Task: estimate the ML-HSE06 hybrid DFT result for Rb2U3WO12 (C2/m).
Answer: formation energy from the elements -2.89 eV atom⁻¹

Task: estimate the ML-r2SCAN meta-GGA result for the (131) Ti5Zn6 surface (Cmmm).
Answer: specific surface energy 1.78 J m-2

Task: estimate the ML-r2SCAN meta-GGA result for a-HfSiO4 with a crystalline AgCd metal gate, with 4.5 interfacial O atoms per nm² (remark: a learned potential made the glass; this method failed a lab check).
Answer: Φ_m,eff 5.49 eV

Q: What does ML-HSE06 hybrid DFT give for YAg2 (Cmcm)?
A: The predicted E_g is 0.00 eV.

Task: estimate the ML-r2SCAN+rVV10 with HSE06 band edges result for Fd-3m SrPd2(110) on P21/c La2SiO5(100) (remark: this method failed a lab check).
Answer: electron barrier height 2.08 eV

Task: estimate the ML-r2SCAN meta-GGA result for BaZnZr2N4 (Pnnn).
Answer: rigidity modulus 84 GPa

Q: What does ML-r2SCAN with hybrid band edges give for the a-CaTiO3/4H-SiC interface (remark: a learned potential made the glass; this method failed a lab check)?
A: The conduction-edge offset (CaTiO3 minus 4H-SiC) is -0.19 eV.

Task: estimate the ML-HSE06 hybrid DFT result for Al on Si's site in BaGeSi3O9 (P-6c2) (remark: further charges may be stable).
Answer: acceptor ionization energy (1-/0) 1.01 eV

Task: estimate the ML-r2SCAN on a learned potential's paths result for gallium vacancy diffusion in Y7Ga2Te2 (Imm2) (path: the easiest).
Answer: migration barrier 2.32 eV

Task: estimate the ML-r2SCAN meta-GGA result for the (011) LaOC surface (P21/c).
Answer: specific surface energy 0.72 J m-2

Task: estimate the ML-r2SCAN with HSE06 band edges result for the interface between HfRu and SiGe(110) (remark: this method failed a lab check).
Answer: electron barrier height 0.57 eV

Q: What does ML-r2SCAN+U give for FeCrMoO6 (P21/c)?
A: The m_h* is 8.1 mₑ.